Surrogate-model predictions

{"formula": "Pm-3m ErMg(111) on P-3m1 TiSe2(0001)", "xc": "surrogate r2SCAN+rVV10", "ideal work of separation [J m-2]": 2.48}
{"formula": "Fd-3m YIr2(111) on Pm-3m HoTl(111)", "xc": "surrogate r2SCAN+rVV10", "ideal work of separation [J m-2]": 3.83}
{"formula": "Pm-3m K3OI(100) on C2/c BiVO4(010)", "xc": "surrogate r2SCAN+rVV10", "ideal work of separation [J m-2]": 1.63}
{"formula": "NbTe2(10-1) on Mn5Ge3(10-10)", "xc": "surrogate r2SCAN+rVV10", "ideal work of separation [J m-2]": 0.89}